Sr3Ag2Zn9 [Immm] / ML-r²SCAN / estimated VBM–CBM gap 0.0 eV
Y4BiSbSe2 [P2/m] / ML-r2SCAN+rVV10 / estimated VBM–CBM gap 0.0 eV